A fitted model's guesses.

[ML-r2SCAN+rVV10 with HSE06 band edges] face-centered cubic Ag (100) on top of monoclinic V2O5 (001) (remark: this method failed a lab check): electron barrier = 0.4 eV
[ML-r2SCAN+rVV10] a-(SiO2)0.681(BaO)0.272(B2O3)0.047 (remark: a learned potential made the glass): Young's modulus = 51 GPa
[ML-r²SCAN] monoclinic Ni8N3H8O2F11(10-1) surface (Pm): surface energy = 0.5 J/m2
[ML-r2SCAN+rVV10] Ba4Sr2Zn6Ge3Au15 (Fmm2): formation energy = -0.6 eV/atom
[ML-r²SCAN] orthorhombic HgGaZn2Mg2 (Cmcm): plasma frequency = 6.0 eV
[ML-r2SCAN+U+rVV10] Ga2VF8 (C2/m): predicted band gap = 1.1 eV
[ML-r²SCAN] crystalline Al3Re on amorphous ZrO2 with 2 O/nm² between them (remark: a learned potential made the glass): unrelaxed work of separation = 3.0 J/m²
[ML-r2SCAN+rVV10 with HSE06 band edges] Ca2Bi2B4TeS10 (C2/m), interstitial Ca, in the growth that favours it most (remark: further charges may be stable): formation energy with Fermi level in mid gap = 2.1 eV
[ML-DD-RSH-CAM] orthorhombic antiperovskite Sr3SiO, lithium substitutional on strontium (remark: further charges may be stable): transition level above valence band (0/-1) = 0.0 eV
[ML-r2SCAN+U+rVV10] monoclinic CeNa3Br6 (C2): electron effective mass = 48 m_e
[ML-r2SCAN+rVV10] monolayer SnS2 on AuAl2(111): unrelaxed work of separation = 3.1 J/m²
[ML-r2SCAN+rVV10] hexagonal TaB2 (10-12) on top of tetragonal Ba2PbO4 (001) (remark: this method failed a lab check): work of separation = 3.1 J/m²
[ML-r2SCAN+rVV10] tetragonal ZnF2 (110) on top of tetragonal MgF2 (110) (remark: this method failed a lab check): work of separation = 1.2 J/m²
[ML-r2SCAN+rVV10] a-(TiO2)0.634(TeO2)0.273(Ta2O5)0.093 (remark: a learned potential made the glass): formation energy = -2.7 eV/atom
[ML-r2SCAN+rVV10 with HSE06 band edges] α-Al (111) on top of orthorhombic Ca2Ge (011), coincidence cell 2 (remark: this method failed a lab check): electron barrier = 0.5 eV
[ML-r²SCAN] ZrSi2/CdZnTe2 (001) metal-semiconductor junction: interface energy = 0.1 J/m²
[ML-r2SCAN0] brüggenite (Ca(IO3)2·H2O) (remark: without LO-TO splitting): highest zone-center phonon = 3752 cm-1
[ML-r²SCAN] a-ZrO2/Lu3Al interface (remark: a learned potential made the glass; this method failed a lab check): effective work function = 3.6 eV
[ML-r2SCAN with HSE06's shift] a-(HfO2)0.65(Ta2O5)0.131(Y2O3)0.119(TiO2)0.1 (remark: a learned potential made the glass; this method failed a lab check): predicted Tauc gap = 4.6 eV
[ML-r2SCAN+rVV10] a-Ta0.73Sr0.17Ca0.1O1.447N0.432 (remark: a learned potential made the glass): density = 7.3 g/cm³
[ML-r²SCAN] lanthanum in hexagonal close-packed cobalt at 850 K: free energy of segregation to grain boundaries = -1.8 eV
[ML-r²SCAN] Fe8Co2Ge (P-1) (remark: without LO-TO splitting): highest zone-center phonon = 320 cm-1
[ML-r2SCAN+rVV10] Sm7Al7Ga2Te5S14 (R-3m) (remark: 4f levels left out): predicted band gap = 0.9 eV
[ML-r2SCAN+rVV10] tetragonal AlCu2BTe4(310) surface (I-4): ionization potential = 5.0 eV